Approximate values from a learned model:

ML-DD-RSH-CAM predicts that copper on the strontium site (Cu_Sr) in orthorhombic CuSrVO₄ (space group Cmcm) (remark: further charges may be stable) has a transition level above valence band (0/-1) of 2.33 eV. ML-DD-RSH-CAM predicts that a bromine interstitial (Brᵢ) in hexagonal RbZnBr₃ (space group P6₃/mmc) (remark: further charges may be stable) has a transition level above valence band (0/-1) of 2.61 eV. ML-r2SCAN+rVV10 with HSE06 band edges predicts that N on S's site in TiS3 (space group P21/m) (remark: further charges may be stable) has a transition level above valence band (0/-1) of 0.52 eV. ML-HSE06 predicts that nitrogen incorporated on the sulfur sublattice (NS) in monoclinic GeSeS (space group P2₁/c) (remark: further charges may be stable) has a transition level above valence band (0/-1) of 0.94 eV. ML-r2SCAN with HSE06 band edges predicts that Cu on Ba's site in BaCu2Po2 (space group Pnma) (remark: further charges may be stable) has a transition level above valence band (0/-1) of 0.00 eV. ML-HSE06 gives a bromine interstitial (Brᵢ) in cubic Na₆CdBr₈ (space group Fm3̄m) (remark: further charges may be stable) a transition level above valence band (0/-1) of 2.22 eV. ML-r2SCAN with HSE06 band edges gives P on Be's site in BeGeP2 (space group I-42d) (remark: further charges may be stable) a transition level above valence band (0/-1) of 1.64 eV. ML-HSE06 predicts that a calcium-site vacancy (VCa) in monoclinic Cu₂CaSiTe₃Se (space group Cm) (remark: further charges may be stable) has a transition level above valence band (0/-1) of 0.08 eV. ML-DD-RSH-CAM gives erbium incorporated on the tungsten sublattice (ErW) in orthorhombic Sr₃WN₄ (space group Pmn2₁) (remark: further charges may be stable; 4f levels left out) a transition level above valence band (0/-1) of 1.76 eV. ML-DD-RSH-CAM gives magnesium incorporated on the yttrium sublattice (MgY) in monoclinic Y₂Si₂O₇ (space group P2₁/c) (remark: further charges may be stable) a transition level above valence band (0/-1) of 2.43 eV. ML-r2SCAN with HSE06 band edges predicts that a magnesium interstitial (Mgᵢ) in orthorhombic BaMgS₂ (space group Pna2₁) (remark: further charges may be stable) has a transition level above valence band (0/-1) of 3.65 eV. ML-HSE06 gives magnesium incorporated on the silicon sublattice (MgSi) in monoclinic SiS₂ (space group P2₁/c) (remark: further charges may be stable) a transition level above valence band (0/-1) of 1.25 eV.